Throughout this document, values are a machine-learned model's estimates of what the named functional would produce, not calculations or measurements. Some random noise has been added.

For a system consisting of an interface between VSi2 and Ge (111) containing the B interstitial (remark: an idealized interface), the estimated DFT-r2SCAN segregation energy (dopant energy at the best interface site minus that inside the semiconductor) is about -4.28 eV.
The minimum segregation energy (interface minus semiconductor interior, at the most favourable site) for the C interstitial in the interfacial region of a-Sc0.9Si0.1O1.55/Ge (100) (remark: an idealized interface; a learned potential made the glass), according to estimated DFT-r2SCAN, is about -1.09 eV.
For the S interstitial at the plane of contact between Sc3In and Si (110) (remark: an idealized interface), the estimated DFT-r2SCAN solute segregation energy (energy with the dopant at its preferred interface site less that with it in the semiconductor) is -4.8 eV.
Based on estimated DFT-r2SCAN, the interfacial dopant segregation energy for Te at a site normally held by Si at the interface of SiGe (100) with an overlayer of Ta2Si (remark: an idealized interface) is estimated at -1.71 eV.
We report the estimated DFT-r2SCAN segregation energy for Yb on Si (100) with B substituting for Si at the interface (remark: an idealized interface) as -1.0 eV.
We consider the Ta_i defect at the plane of contact between ZrB12 (relaxed from COD 8100741) and Si (110) (remark: an idealized interface), for which the estimated DFT-r2SCAN interface segregation energy is -2.9 eV.
For an interface between Er2Pt and Si (100) containing Te occupying one Si site (remark: an idealized interface), the estimated DFT-r2SCAN segregation energy is -2.9 eV.
Question: For one Al atom in an interstitial position at the interface that Si (111) forms with V3Pt (relaxed from COD 1538794) (remark: an idealized interface), what is the best-site segregation energy (interface minus semiconductor interior) in estimated DFT-r2SCAN? Answer: -2.10 eV.
For reference, the estimated DFT-r2SCAN segregation energy (minimum dopant energy over interface sites minus its energy within the semiconductor) for an extra N atom between lattice sites at the interface that Ge (100) forms with HfGe2 (remark: an idealized interface) is -2.9 eV.
The entry for an extra F atom between lattice sites at an interface site in the VIr/Si (111) stack (remark: an idealized interface) records the estimated DFT-r2SCAN interfacial segregation energy (energy at the preferred interface site, taking the semiconductor interior as zero) as -1.37 eV.
Property: minimum segregation energy (interface minus semiconductor interior, at the most favourable site); system: an interstitial Al atom placed at the Sc-on-Ge (111) interface (remark: an idealized interface); estimated DFT-r2SCAN value: about -3.2 eV.
Property: best-site segregation energy (interface minus semiconductor interior); system: a single Na interstitial at the interface of Si (110) with an overlayer of ZrSi (FeB type) (remark: an idealized interface); estimated DFT-r2SCAN value: -0.5 eV.
The short answer is that the estimated DFT-r2SCAN bulk-to-interface segregation energy for one F atom in an interstitial position where Ta meets Ge (110) (remark: an idealized interface) is -1.3 eV.
Next is substitutional Zn on the Si site in the interfacial region of Pt (fcc)/Si (110) (remark: an idealized interface), where estimated DFT-r2SCAN puts the best-site segregation energy at -1.9 eV.
The predicted segregation energy per atom (most stable interface position minus a position inside the semiconductor) for interstitial Mo at the Ge (100) face beneath a layer of a-La0.6Al0.4O1.5 (remark: an idealized interface; a learned potential made the glass), using estimated DFT-r2SCAN, is -2.7 eV.
The table lists the estimated DFT-r2SCAN dopant segregation energy (positive if the dopant prefers the semiconductor interior to every interface site) for interstitial N at an interface site in the Pt3Sn/Si (100) stack (remark: an idealized interface) as -2.3 eV.
For the interfacial segregation energy for the NiAs2 (relaxed from COD 9012572)/Si (100) heterointerface hosting Mg on a host lattice site (remark: an idealized interface), the estimated DFT-r2SCAN value is -2.05 eV.
